Estimated by a model fitted to DFT

Within ML-estimated r²SCAN+rVV10, Fd-3m ScNi2(111) on P4/nmm LiOH(001) (remark: this method failed a lab check: work of separation) is found to have an ideal work of separation (W_sep) of 1.32 J/m^2.

trigonal MgBr₂(0001)/rock-salt KH(100) was studied in ML-estimated r²SCAN+rVV10, where its ideal work of separation (W_sep) equals 0.14 J/m^2.

Fd-3m PrPt2(100) on P63/mmc Zr(0001) was studied in ML-estimated r²SCAN+rVV10, where its ideal work of separation (W_sep) equals 3.8 J/m^2.

Within ML-estimated r²SCAN+rVV10, the Na(110)/MoO₂(100) interface (remark: this method has passed no lab check, and failed one on pairs that react) is found to have a separation work of 1.35 J/m^2.

Fm-3m ScAs(100) on P-4m2 InGaSb2(001) [zincblende (100)] was studied in ML-estimated r²SCAN+rVV10 (remark: this method failed a lab check: work of separation), where its ideal work of separation (W_sep) equals 0.72 J/m^2.

Within ML-estimated r²SCAN+rVV10, orthorhombic P₂O₅(100)/half-Heusler NbFeSb(110) is found to have an ideal work of separation (W_sep) of 0.51 J/m^2.

tetragonal CuAlSe₂(101)/zinc-blende ZnTe(110) was studied in ML-estimated r²SCAN+rVV10, where its ideal work of separation (W_sep) equals 0.51 J/m^2.

trigonal Ti₃O(0001)/hexagonal V₂AlC(0001) was studied in ML-estimated r²SCAN+rVV10, where its ideal work of separation (W_sep) equals 5.33 J/m^2.